Surrogate-model predictions

We ran ML-HSE06 on interstitial Si diffusion in tetragonal SrTiO3 (#140) (q=+2) and found that its migration barrier is 1.3 eV. We ran ML-estimated r²SCAN on interstitial Ar diffusion in rhombohedral LiTaO3 (#161) (q=0) and found that its migration barrier is 0.95 eV.